formula; symmetry; theory; formation energy [eV per atom]
orthorhombic SnSe; Pnnm; ML-r2SCAN+rVV10; -0.44
rhombohedral Nd5Fe2Cu6; R-3m; ML-DFT-r2SCAN; -0.04